{"formula": "InSe(0001) [P6_3/mmc] covered by SiO2(101) [P4_12_12]", "xc": "ML-r2SCAN+rVV10", "remark": "this method failed a lab check", "ideal work of separation [J/m^2]": 0.7}
{"formula": "chalcopyrite CuInTe2(001) covered by rhombohedral KNdS2(10-14)", "xc": "ML-r2SCAN+rVV10", "remark": "this method failed a lab check", "ideal work of separation [J/m^2]": 0.4}
{"formula": "R-3 CaSnO3(10-14) on P4/mbm V3B2(201)", "xc": "ML-r2SCAN+rVV10", "remark": "this method failed a lab check", "ideal work of separation [J/m^2]": 3.0}
{"formula": "cubic Ge(111) covered by tetragonal Ba3In2O6(001)", "xc": "ML-r2SCAN+rVV10", "remark": "this method failed a lab check", "ideal work of separation [J/m^2]": 1.1}